About these data: all values are estimated by a machine-learned model of the named method and are neither calculated nor measured. Some random noise has been added.

The ML-HSE06 value of the E<sub>bind</sub> (neutral pair from neutral constituents, positive if bound) for interstitial Ti next to interstitial Zr in diamond cubic Si (Fd-3m) is 1.4 eV.
Checked the ML-HSE06 interstitial detachment energy (cost of moving the added interstitial far from the cluster, all species neutral) for one Zr atom in an interstitial position added to a vacancy with two Sb on neighbouring lattice sites in diamond cubic Si and got 2.39 eV.
Here the neutral-interstitial binding energy for Zr at an interstitial site trapped by the GaV complex in diamond cubic elemental silicon (Fd-3m, #227) is given by ML-HSE06 as about 2.85 eV.
For Mo on a lattice site next to interstitial Hf in α-germanium, ML-HSE06 gives the binding energy E<sub>b</sub> (neutral defects, positive means attraction) as 2.2 eV.
The value we adopt for the ML-HSE06 interstitial trapping energy of the Pt_i defect bound to a cluster of two Ga substituted next to a vacancy in diamond cubic Si (remark: all defects neutral) is about 4.2 eV.
Modelling an interstitial nitrogen atom neighboring substitutional iron in diamond-cubic Ge with ML-HSE06, one finds that the E_bind (energy released on pairing) for neutral defects is 2.2 eV.
Turning to the complex formed when one Ag atom in an interstitial position joins a dopant-vacancy complex of composition B3V in diamond cubic Si (Fd-3m), the ML-HSE06 attachment energy (one extra neutral interstitial joining a neutral cluster, positive if bound) amounts to about 4.03 eV.
For interstitial Ta attached to a dopant-vacancy complex of composition Al3V in diamond cubic silicon, ML-HSE06 gives the sequential binding energy (energy with which the preformed neutral cluster holds one further neutral interstitial) as 2.3 eV.
System: a dopant-vacancy complex of composition TeZnV in diamond-cubic Ge (Fd-3m, #227); functional: ML-HSE06; total association energy (energy released when the vacancy and all dopants come together, all species neutral): about 3.5 eV.
When the Ga3ZnV complex in elemental silicon (remark: all defects neutral) is treated with ML-HSE06, the cumulative binding energy is 5.5 eV.
With exchange and correlation described by ML-HSE06, the total association energy (energy released when the vacancy and all dopants come together, all species neutral) for a monovacancy with two Si substituted in its first shell in diamond-cubic Ge is 0.0 eV.
